Surrogate-model predictions (not first-principles results).

Task: estimate the ML-r2SCAN+rVV10 result for NH4FeO2 (space group #12).
Answer: m_h* 3.6 m_e

Q: What does ML-r2SCAN+U give for VScO3 (space group P63cm)?
A: The m_h* is 8.2 m_e.

Q: What does ML-r2SCAN+rVV10 give for Zr4Mn2Al3AuSe16 (space group #121)?
A: The m_h* is 2.98 m_e.

Q: What does ML-r2SCAN meta-GGA give for Lu2Pd2O7 (space group Fd-3m)?
A: The m_h* is 2.20 m_e.